Estimates for ideal, clean interfaces

{"compound": "CuPd(110)/LaPO4(010) (monazite type) interface", "method": "ML-estimated r2SCAN+rVV10", "remark": "this method failed a lab check: a work of adhesion's change between two substrates", "work of separation [J/m²]": 0.74}
{"compound": "hexagonal ZnO(10-10) with a hexagonal Zr2InN(10-10) overlayer", "method": "ML-estimated r2SCAN+rVV10", "remark": "this method failed a lab check: work of separation", "work of separation [J/m²]": 1.78}